Estimated by a model fitted to DFT

Compound & Case & Method & Migration barrier [eV] \\
\hline
diamond-cubic silicon & migration of the Sn interstitial, charge state +1 & estimated HSE06 & 1.06 \\